Machine-learning estimates, not calculations

β-gallium oxide, (Sc_Ga + S_O) complex / ML-estimated HSE06 hybrid DFT / binding energy (positive if they attract) (S_O(+4) + Sc_Ga(0) + h⁺ → S_O–Sc_Ga(+5)): 0.24 eV
monoclinic hafnium oxide, (Re_Hf + Ca_Hf) complex / estimated HSE06 hybrid DFT / binding energy (positive if they attract) (Ca_Hf(-2) + Re_Hf(+3) → Ca_Hf–Re_Hf(+1)): 1.63 eV
wurtzite BeO in P63mc, Sr on Be's site next to interstitial H / ML-HSE06 hybrid DFT / binding energy (positive if they attract) (Sr_Be(-2) + H_i(-1) → Sr_Be–H_i(-3)): -0.08 eV
w-aluminum nitride, (O_i + Sn_Al) complex / ML-estimated HSE06 hybrid DFT / binding energy (positive if they attract) (Sn_Al(+1) + O_i(-2) → Sn_Al–O_i(-1)): 1.43 eV
bixbyite In2O3 in Ia-3, B on In's site next to interstitial Cr / ML-HSE06 hybrid DFT / binding energy (positive if they attract) (between neutral defects): 1.1 eV
3C-silicon carbide in No. 216, (Cl_C + B_Si) complex / ML-HSE06 hybrid DFT / binding energy (positive if they attract) (B_Si(-1) + Cl_C(+1) → B_Si–Cl_C(0)): 2.2 eV
hexagonal gallium nitride, (Fe_i + Na_Ga) complex / ML-predicted HSE06 hybrid DFT / binding energy (positive if they attract) (between neutral defects): 4.56 eV
monoclinic zirconia in No. 14, (V_Zr + Ca_Zr) complex / ML-predicted HSE06 hybrid DFT / binding energy (positive if they attract) (Ca_Zr(0) + v_Zr(0) → Ca_Zr–v_Zr(0)): 1.23 eV
2H-MoS2 in P63/mmc, Nb on Mo's site next to Sb on Mo's site / ML-HSE06 hybrid DFT / binding energy (positive if they attract) (between neutral defects): -0.18 eV
ZB gallium arsenide, (As_i + Cl_As) complex / surrogate HSE06 hybrid DFT / binding energy (positive if they attract) (Fermi level at the valence band's top): -0.06 eV
hexagonal La2O3 in P-3m1, Y on La's site next to interstitial Be / ML-HSE06 hybrid DFT / binding energy (positive if they attract) (Fermi level at the conduction band's bottom): -0.01 eV
rutile germanium dioxide, (Mn_i + V_O) complex / estimated HSE06 hybrid DFT / binding energy (positive if they attract) (v_O(+1) + Mn_i(+1) → v_O–Mn_i(+2)): 1.55 eV
zinc blende ZnSe in No. 216, (Cu_i + Cr_i) complex / surrogate HSE06 hybrid DFT / binding energy (positive if they attract) (Fermi level at mid-gap): -0.05 eV
diamond cubic silicon in No. 227, (Cr_i + Co_i) complex / ML-estimated HSE06 hybrid DFT / binding energy (positive if they attract) (Co_i(+1) + Cr_i(+1) → Co_i–Cr_i(+2)): -0.09 eV
zinc blende gallium antimonide in No. 216, (V_Ga + P_Sb) complex / estimated HSE06 hybrid DFT / binding energy (positive if they attract) (P_Sb(0) + v_Ga(-1) → P_Sb–v_Ga(-1)): 0.15 eV
alpha-alumina in No. 167, (Cr_i + Mg_Al) complex / ML-HSE06 hybrid DFT / binding energy (positive if they attract) (Mg_Al(-1) + Cr_i(+2) → Mg_Al–Cr_i(+1)): 1.18 eV